# Estimates from a network trained on simulations

When Ca$_3$Mo$_2$O$_9$ in P321 is calculated with ML-r2SCAN meta-GGA, the vibrational free energy at 1000 K is -232 meV per atom.
We ran ML-r2SCAN+U+rVV10 on Cl$_8$I$_{16}$Mo$_7$Te in P1 and found that its Young's modulus (Y) is 15.9 GPa.